ML estimates for known or invented materials (not calculations).

ML-r2SCAN meta-GGA run on BaZnSbTe4 (space group #5), (101) facet finished: ionisation energy = 5.06 eV